Estimates, from a fitted model

Columns: ML-estimated highest optical mode frequency [cm⁻¹]; ML-estimated Debye temperature [K]
Nd5As3O16 = 838 419
In3Nb2Y2Dy3O17 = 805 447
NdFe3Al4O12 = 796 678
AgEu2N = 255 210
ZrGeO6 = 1022 431
WNiTl2Ba2O9 = 773 294
Rb0.04Na0.96I = 126 160
Cd4I6O = 383 114
VAsSe5 = 368 171
La0.94Bi0.06F3 = 470 340
FeCsSb = 260 149
SrCuGeSnO6 = 835 404
GaZnAgSe3 = 268 223
In0.91Fe0.09Sb = 177 197
ZnBa2P2 (Ibam) = 283 241
calcium iron hydride = 1781 585
AlFeKP3O11 = 1246 494
Re6CsSe8O3 = 594 175
lithium tetrafluoroaluminate (P21/c) = 692 599
BaZrPt3O9 (P-6c2) = 731 299
Sn4TiO6 (Cmcm) = 693 285
Ce3C3B2 = 1123 367
OsK5Se6 = 284 156
KYSe2 = 198 256
CsCuN2 = 1551 186
RuPd = 219 406
lutetium bromide = 209 136
CeMn4Cu3O12 = 641 540
Co2P2Se5O (R-3) = 693 201
NaCl0.99F0.01 = 174 315
antimony phosphide = 307 253
Rb2P3SbO8 = 1162 275